Surrogate-model predictions

Crystal	Method	Remark	Ideal work of separation [J/m2]
P4/mmm CoPt(001) on I4/mmm In(110)	ML-predicted r2SCAN+rVV10	-	2.88
Fm-3m ThGe(100) on R-3m KNdS2(0001)	ML-predicted r2SCAN+rVV10	this method failed a lab check: work of separation	0.28
orthorhombic Cu2ZnSiS4(010) with a cubic LaSe(100) overlayer	ML-predicted r2SCAN+rVV10	this method failed a lab check: work of separation	0.72
Pnma GeS(100) on Pnma TlAgTe(101)	ML-predicted r2SCAN+rVV10	-	0.42